Estimates for ideal, clean interfaces

Within ML-r2SCAN+rVV10, R-3m Ba2PCl(0001) on Pn-3m SiC2N4(111) is found to have a separation work of 0.79 J m⁻².

the interface between Ti(0001) and BaF2(110) was studied in ML-r2SCAN+rVV10 (remark: this method failed a lab check: a work of adhesion's change between two substrates), where its ideal work of separation (W_sep) equals 0.91 J m⁻².

TiSi(210) covered by LiPd(0001) was studied in ML-r2SCAN+rVV10, where its separation work equals 3.02 J m⁻².

R-3m Sb(01-15) on Pnnm Bi2O2S(110) was studied in ML-r2SCAN+rVV10 (remark: this method failed a lab check: work of separation), where its separation work equals 0.29 J m⁻².

Within ML-r2SCAN+rVV10, MgAl2Se4(0001) covered by YOF(0001) is found to have a separation work of 0.34 J m⁻².

Within ML-r2SCAN+rVV10, wurtzite CuI(10-10) covered by Sr3SiO5(101) is found to have a separation work of 0.75 J m⁻².

Within ML-r2SCAN+rVV10, the interface between Zr(0001) and CoSi(001) (remark: this method has passed no lab check, and failed one on pairs that react) is found to have an ideal work of separation (W_sep) of 4.27 J m⁻².

BiI3(0001) covered by TaO2(100) was studied in ML-r2SCAN+rVV10 (remark: this method failed a lab check: work of separation), where its separation work equals 0.22 J m⁻².

Within ML-r2SCAN+rVV10, Ni(111) covered by δ-NbN(100) is found to have a separation work of 3.05 J m⁻².

Ba3Nb2O8(01-12) covered by Y2C3(110) was studied in ML-r2SCAN+rVV10 (remark: this method failed a lab check: work of separation), where its separation work equals 1.31 J m⁻².

Within ML-r2SCAN+rVV10, Fm-3m Cu(111) on Fm-3m LiBr(100) (remark: this method failed a lab check: work of separation) is found to have a separation work of 0.42 J m⁻².

Ba3SnO(100) covered by NbO(110) was studied in ML-r2SCAN+rVV10, where its separation work equals 1.33 J m⁻².

Within ML-r2SCAN+rVV10, KZnF3(110) covered by Ti3Al(0001) (remark: this method failed a lab check: work of separation) is found to have a separation work of 2.05 J m⁻².

K(110) on Sr-ended SrZrO3(010) (orthorhombic perovskite structure) was studied in ML-r2SCAN+rVV10 (remark: this method failed a lab check: a work of adhesion's change between two substrates), where its ideal work of separation (W_sep) equals 0.37 J m⁻².

the interface between Fe(110) and IrO2(110) was studied in ML-r2SCAN+rVV10 (remark: this method has passed no lab check, and failed one on pairs that react), where its ideal work of separation (W_sep) equals 3.66 J m⁻².

Within ML-r2SCAN+rVV10, PtGe(011) covered by Sn(110) is found to have a separation work of 1.54 J m⁻².

Ba2SnO4(001) covered by orthorhombic CsPbBr3(010) was studied in ML-r2SCAN+rVV10, where its separation work equals 0.67 J m⁻².

Pd3Te2(010) covered by HfGe2(021) was studied in ML-r2SCAN+rVV10, where its separation work equals 1.97 J m⁻².

GdScO3(001) covered by SrF2(110) was studied in ML-r2SCAN+rVV10, where its separation work equals 1.19 J m⁻².

Pnma Ru4Si3(001) on P4/mmm FeNi(001) was studied in ML-r2SCAN+rVV10, where its separation work equals 4.34 J m⁻².

MgSiAs2(101) covered by Cu2ZnGeTe4(100) was studied in ML-r2SCAN+rVV10, where its separation work equals 1.01 J m⁻².

Within ML-r2SCAN+rVV10, wurtzite CuI(10-10) covered by AuSn(10-11) (remark: this method failed a lab check: work of separation) is found to have a separation work of 0.64 J m⁻².

Within ML-r2SCAN+rVV10, Ta2GaC(0001) covered by Pd4Se(110) is found to have a separation work of 5.06 J m⁻².

PdCu3(100) covered by ZrH2(101) was studied in ML-r2SCAN+rVV10, where its separation work equals 2.74 J m⁻².

BiOBr(001) covered by cubic TaN(100) was studied in ML-r2SCAN+rVV10 (remark: this method failed a lab check: work of separation), where its separation work equals 0.63 J m⁻².

Within ML-r2SCAN+rVV10, CaTiO3(100) covered by Cu3VS4(110) is found to have a separation work of 0.89 J m⁻².

InTaO4(110) covered by BeSe(110) was studied in ML-r2SCAN+rVV10, where its separation work equals 1.65 J m⁻².

Within ML-r2SCAN+rVV10, Fm-3m PaN(111) on P4/mmm FePt(101) is found to have a separation work of 4.78 J m⁻².

Within ML-r2SCAN+rVV10, the interface between NiAl(110) and WO2(100) (remark: this method has passed no lab check, and failed one on pairs that react) is found to have an ideal work of separation (W_sep) of 1.68 J m⁻².

Bi2Al4O9(010) covered by ZnF2(100) was studied in ML-r2SCAN+rVV10, where its separation work equals 0.44 J m⁻².

Within ML-r2SCAN+rVV10, P63/mcm Ti5Si3(10-11) on Fm-3m K2Se(110) (remark: this method failed a lab check: work of separation) is found to have a separation work of 1.11 J m⁻².

Within ML-r2SCAN+rVV10, Fd-3m Fe3O4(100) on R-3m LaCuO2(01-12) (remark: this method failed a lab check: work of separation) is found to have a separation work of 1.44 J m⁻².